Machine-learning estimates, not calculations

* hexagonal ruthenium(0001) with a tetragonal pentavanadium trisilicide (100) overlayer: estimated r²SCAN+rVV10 work of separation 5.24 J/m²